Estimated by a model fitted to DFT

1. AlAs [F-43m], Sr migration by the interstitial mechanism, zinc-blende, charge +2: ML-r2SCAN migration barrier 1.61 eV
2. ferroelectric orthorhombic HfO₂, niobium substitutional on hafnium next to a nickel substitutional on hafnium: ML-HSE06 binding energy (positive if they attract) (Nb_Hf(-1) + Ni_Hf(-3) → Nb_Hf–Ni_Hf(-4)) -0.14 eV